orthorhombic cadmium diphosphide (100) with an α-CaF2(111) overlayer, lattice match 2; ML-r2SCAN+rVV10 with HSE06 band edges; valence band offset Ev(film) − Ev(substrate): -5.21 eV
vanadium disulfide contact to 1L bismuth oxybromide; ML-r2SCAN+rVV10 with HSE06 band edges (remark: this method failed a lab check); barrier height ΦBn: 0.79 eV
amorphous Te62Se38; ML-r2SCAN+D3 (remark: a learned potential made the glass); estimated band gap Eg excluding band-tail states: 0.95 eV
amorphous Si76Ir12Zn12 oxide; ML-r2SCAN+rVV10 (remark: a learned potential made the glass); ΔEf: -2.71 eV atom⁻¹